Estimated by a model fitted to DFT

bixbyite In2O3 (space group Ia-3), Ge on In's site next to interstitial Be by estimated HSE06 → binding energy (positive if they attract) (Fermi level at the host's own trapped hole's level) -0.37 eV
anatase (TiO$_{2}$), complex formed by substitutional silver on the titanium site and substitutional yttrium on the titanium site by ML-HSE06 → binding energy (positive if they attract) (Fermi level at the conduction band's bottom) -0.2 eV
A-type La$_{2}$O$_{3}$, complex formed by substitutional aluminum on the lanthanum site and substitutional manganese on the lanthanum site by surrogate HSE06 → binding energy (positive if they attract) (Al_La(0) + Mn_La(0) → Al_La–Mn_La(0)) 0.25 eV
zinc-blende GaAs, complex formed by substitutional zirconium on the gallium site and vanadium at an interstitial site by ML-HSE06 → binding energy (positive if they attract) (between neutral defects) 0.43 eV
rutile GeO$_{2}$, complex formed by substitutional cadmium on the germanium site and substitutional lithium on the germanium site by ML-estimated HSE06 → binding energy (positive if they attract) (Cd_Ge(-2) + Li_Ge(-1) → Cd_Ge–Li_Ge(-3)) 0.06 eV
monoclinic HfO2 (space group P21/c), vacancy of Hf next to interstitial Mn by estimated HSE06 → binding energy (positive if they attract) (v_Hf(0) + Mn_i(+3) → v_Hf–Mn_i(+3)) 4.37 eV
molybdenite (MoS$_{2}$) (space group P6$_{3}$/mmc, hexagonal), complex formed by a native molybdenum interstitial and oxygen at an interstitial site by estimated HSE06 → binding energy (positive if they attract) (Mo_i(+1) + O_i(0) → Mo_i–O_i(+1)) 0.27 eV
beta-Si$_{3}$N$_{4}$, complex formed by substitutional indium on the silicon site and substitutional strontium on the silicon site by surrogate HSE06 → binding energy (positive if they attract) (In_Si(-1) + Sr_Si(+1) → In_Si–Sr_Si(0)) 0.73 eV
monoclinic Ga$_{2}$O$_{3}$, complex formed by substitutional phosphorus on the oxygen site and hydrogen at an interstitial site by surrogate HSE06 → binding energy (positive if they attract) (P_O(+3) + H_i(+1) → P_O–H_i(+4)) -0.68 eV
ordered Hf$_{0.5}$Zr$_{0.5}$O$_{2}$ (space group Pc, monoclinic), complex formed by substitutional boron on the hafnium site and substitutional tantalum on the hafnium site, an ordered alloy by estimated HSE06 → binding energy (positive if they attract) (Fermi level at the host's own trapped hole's level) 0.14 eV
zinc-blende InP (space group F-43m), As on In's site next to As on In's site by surrogate HSE06 → binding energy (positive if they attract) (between neutral defects) 0.36 eV
diamond (C), complex formed by tellurium at a substitutional site and potassium at an interstitial site by estimated HSE06 → binding energy (positive if they attract) (between neutral defects) 1.11 eV
diamond cubic Si (space group Fd-3m), P on Si's site next to interstitial Cu by ML-predicted HSE06 → binding energy (positive if they attract) (between neutral defects) 0.45 eV
4H-SiC (space group P63mc), Al on C's site next to B on Si's site by ML-HSE06 → binding energy (positive if they attract) (Al_C(+2) + B_Si(0) → Al_C–B_Si(+2)) 2.45 eV
m-ZrO$_{2}$, complex formed by substitutional beryllium on the zirconium site and a native oxygen interstitial by ML-predicted HSE06 → binding energy (positive if they attract) (Be_Zr(-2) + O_i(-2) → Be_Zr–O_i(-4)) -0.22 eV
zinc-blende GaP, complex formed by substitutional chlorine on the phosphorus site and substitutional tellurium on the phosphorus site by surrogate HSE06 → binding energy (positive if they attract) (Cl_P(0) + Te_P(+1) → Cl_P–Te_P(+1)) 0.25 eV
ZnTe (space group F-43m, cubic), complex formed by hydrogen at an interstitial site and vanadium at an interstitial site by estimated HSE06 → binding energy (positive if they attract) (Fermi level at the valence band's top) -0.37 eV
diamond-cubic Ge, complex formed by palladium at a substitutional site and tellurium at a substitutional site by surrogate HSE06 → binding energy (positive if they attract) (Pd_Ge(-2) + Te_Ge(+2) → Pd_Ge–Te_Ge(0)) 1.49 eV
zinc-blende Si$_{0.5}$Ge$_{0.5}$ (space group F-43m, cubic), complex formed by substitutional cadmium on the germanium site and a silicon monovacancy, an ordered alloy by ML-estimated HSE06 → binding energy (positive if they attract) (Cd_Ge(-1) + v_Si(-1) → Cd_Ge–v_Si(-2)) 1.29 eV
wurtzite BeO (space group P63mc), Cl on O's site next to interstitial C by ML-predicted HSE06 → binding energy (positive if they attract) (Cl_O(-1) + C_i(-2) → Cl_O–C_i(-3)) 1.15 eV
α-GaN, complex formed by a gallium monovacancy and a native nitrogen interstitial by estimated HSE06 → binding energy (positive if they attract) (v_Ga(+1) + N_i(+1) → v_Ga–N_i(+2)) 3.9 eV
alpha-quartz SiO$_{2}$ (space group P3$_{2}$21, trigonal), complex formed by substitutional fluorine on the oxygen site and substitutional yttrium on the silicon site by surrogate HSE06 → binding energy (positive if they attract) (F_O(-1) + Y_Si(-1) → F_O–Y_Si(-2)) 0.12 eV
theta-Al$_{2}$O$_{3}$, complex formed by substitutional magnesium on the aluminum site and substitutional phosphorus on the aluminum site by estimated HSE06 → binding energy (positive if they attract) (Mg_Al(-1) + P_Al(0) → Mg_Al–P_Al(-1)) 0.27 eV
Si$_{2}$N$_{2}$O (space group Cmc2$_{1}$, orthorhombic), complex formed by substitutional carbon on the silicon site and substitutional phosphorus on the silicon site by estimated HSE06 → binding energy (positive if they attract) (Fermi level at mid-gap) 0.35 eV
h-BN (space group P6$_{3}$/mmc, hexagonal), complex formed by substitutional molybdenum on the boron site and substitutional oxygen on the nitrogen site by ML-predicted HSE06 → binding energy (positive if they attract) (Mo_B(-1) + O_N(+1) → Mo_B–O_N(0)) 3.18 eV
tetragonal SrTiO3 (space group I4/mcm), Al on Ti's site next to La on Ti's site by surrogate HSE06 → binding energy (positive if they attract) (Al_Ti(0) + La_Ti(+1) → Al_Ti–La_Ti(+1)) 0.69 eV
cubic GaSb, complex formed by substitutional iron on the gallium site and copper at an interstitial site by ML-HSE06 → binding energy (positive if they attract) (between neutral defects) 1.19 eV
wurtzite ZnO, complex formed by substitutional nitrogen on the oxygen site and copper at an interstitial site by surrogate HSE06 → binding energy (positive if they attract) (N_O(0) + Cu_i(+2) → N_O–Cu_i(+2)) 0.42 eV
wurtzite AlN, complex formed by substitutional boron on the aluminum site and cobalt at an interstitial site by estimated HSE06 → binding energy (positive if they attract) (B_Al(0) + Co_i(-1) → B_Al–Co_i(-1)) 1.21 eV
zinc-blende ZnSe, complex formed by substitutional zirconium on the zinc site and oxygen at an interstitial site by ML-estimated HSE06 → binding energy (positive if they attract) (Zr_Zn(0) + O_i(0) → Zr_Zn–O_i(0)) 0.42 eV
InGaZnO4 (space group P2/m), Ca on Zn's site next to interstitial O, an ordered alloy by ML-HSE06 → binding energy (positive if they attract) (Ca_Zn(+1) + O_i(+1) → Ca_Zn–O_i(+2)) 0.49 eV
zinc-blende ZnS (space group F-43m), Ba on Zn's site next to interstitial F by ML-estimated HSE06 → binding energy (positive if they attract) (Ba_Zn(0) + F_i(-1) → Ba_Zn–F_i(-1)) 0.53 eV